Surrogate-model predictions

With estimated r2SCAN+rVV10, we obtain for the tetragonal titanium aluminide (110)/cubic germanium (100) interface (remark: this method failed a lab check: work of separation) an ideal work of separation (W_sep) of 2.9 J m-2.

With estimated r2SCAN+rVV10, we obtain for the hexagonal titanium diboride (0001)/orthorhombic platinum silicide (011) interface an ideal work of separation (W_sep) of 4.3 J m-2.

Calculations on the bcc lithium (110)/orthorhombic AlInN2 (010) [wurtzite (10-10)] interface with estimated r2SCAN+rVV10 (remark: this method failed a lab check: work of separation) yield an ideal work of separation (W_sep) of 2.1 J m-2.

With estimated r2SCAN+rVV10, we obtain for I-4 Zr3Te(110) on I41/amd YSi2(001) an ideal work of separation (W_sep) of 3.7 J m-2.

With estimated r2SCAN+rVV10, we obtain for C2/m ZnV2O6(201) on Fm-3m PbTe(100) an ideal work of separation (W_sep) of 0.4 J m-2.

With estimated r2SCAN+rVV10, we obtain for the tetragonal AlInP2 (100) [zincblende (110)]/tetragonal dysprosium oxytelluride (103) interface an ideal work of separation (W_sep) of 1 J m-2.

With estimated r2SCAN+rVV10, we obtain for the bcc vanadium (110)/AlB2-type yttrium disilicide (10-10) interface an ideal work of separation (W_sep) of 3.9 J m-2.

Calculations on the face-centered cubic nickel (111)/cubic gallium phosphide (110) interface with estimated r2SCAN+rVV10 (remark: this method failed a lab check: work of separation) yield an ideal work of separation (W_sep) of 2.6 J m-2.

Calculations on the rhombohedral KSmS2 (0001)/rhombohedral gallium oxide (0001) interface with estimated r2SCAN+rVV10 yield an ideal work of separation (W_sep) of 0.6 J m-2.

With estimated r2SCAN+rVV10, we obtain for the orthorhombic zirconium monosilicide (010)/titanium disilicide (010) [Cmcm] interface an ideal work of separation (W_sep) of 3 J m-2.

With estimated r2SCAN+rVV10, we obtain for the cubic sodium sulfide (111)/tetragonal iron trigallide (111) interface an ideal work of separation (W_sep) of 0.7 J m-2.

With estimated r2SCAN+rVV10, we obtain for the CrB-type nickel monoboride (110)/fcc palladium (100) interface an ideal work of separation (W_sep) of 3.6 J m-2.

Calculations on the hexagonal tantalum diboride (10-11)/hexagonal vanadium aluminum carbide (0001) interface with estimated r2SCAN+rVV10 yield an ideal work of separation (W_sep) of 4.7 J m-2.

Calculations on the WC-type zirconium monotelluride (10-10)/tetragonal MgAs4 (100) interface with estimated r2SCAN+rVV10 (remark: this method failed a lab check: work of separation) yield an ideal work of separation (W_sep) of 0.3 J m-2.

Calculations on the monoclinic CuAl (001)/tetragonal PZT 50/50 (110) [perovskite (100)] interface with estimated r2SCAN+rVV10 (remark: this method failed a lab check: work of separation) yield an ideal work of separation (W_sep) of 2 J m-2.

Calculations on the cubic cobalt aluminide (110)/orthorhombic calcium zirconate (010) interface with estimated r2SCAN+rVV10 (remark: this method failed a lab check: work of separation) yield an ideal work of separation (W_sep) of 1.4 J m-2.